Approximate values from a learned model for real and hypothetical materials (not simulated directly)

monoclinic Zr3NpN4 [C2/m, No. 12]; ML-r2SCAN, quasi-harmonic to first order; mean linear thermal expansion at 300 K by r2SCAN: 6.7 10⁻⁶/K
monoclinic Pt32Sn6Al9Sm15Pr12 [P2_1/m, No. 11]; ML-r²SCAN; shear modulus: 39.6 GPa
Sb(0001) in contact with BaWO4(001); ML-r2SCAN+rVV10 with HSE06 band edges; electron barrier: 2.57 eV
junction between In0.4375Ga0.5625As0.1875P0.8125 and AlP grown on Si(110); ML-HSE06+SOC (remark: this method failed a lab check); electron barrier from the first layer into the second: -0.19 eV
rhombohedral ZrMgN2 [R-3m, No. 166]; ML-r²SCAN; electronic permittivity: 7.61
crystalline Ir3Cu on amorphous SiO2; ML-r²SCAN (remark: a learned potential made the glass; this method failed a lab check); effective work function: 5.02 eV
orthorhombic Zn4AuTa3 [Pmmm, No. 47]; ML-r²SCAN; plasma frequency: 4.63 eV
cubic CaSrSiF8 [Fm-3m, No. 225], (331) facet, from the bulk band edges; ML-r²SCAN; ionization potential: 9.39 eV
orthorhombic MoB2 [Pnma, No. 62], (100) facet; ML-r²SCAN; surface energy: 3.23 J/m²
ZnTe18Ru6Pt2 [C2/m]; ML-r2SCAN+rVV10; predicted band gap: 0.00 eV
amorphous Al0.53Y0.28Sc0.1Si0.09O1.55; an ML model of a learned potential; density: 3.68 g/cm³
orthorhombic RuZr4N2 [Cmcm, No. 63]; ML-r²SCAN; plasma frequency: 3.16 eV